Neural-network predictions for possibly hypothetical materials (not calculations):

We ran ML-DFT-r2SCAN on the (111) surface of Li2AlON (space group Pmmn) and found that its surface energy is 1.19 J/m2.